* monoclinic MoO<sub>2</sub>(10-1)/cubic MgCu<sub>2</sub>(111): ML-r2SCAN+rVV10 (remark: this method failed a lab check) work of separation per unit area 2.18 J/m^2